# Values estimated by a neural network for materials that may not exist (not calculations)

Q: What does ML-r2SCAN+rVV10 give for Mg(0001) on AlF3(01−12) (rhombohedral trifluoride structure) (remark: this method failed a lab check)?
A: The work of separation is 0.57 J/m².

Q: What does ML-r2SCAN+rVV10 give for Pt (001) deposited on Ti₂N (111) (remark: this method failed a lab check)?
A: The work of separation is 4.70 J/m².